| formula | space group | functional | effective mass of holes in the a–b plane [mₑ] |
|---|---|---|---|
| Ca2SrIn2O6 | I4/mmm | ML-DFT (r2SCAN) | 0.68 |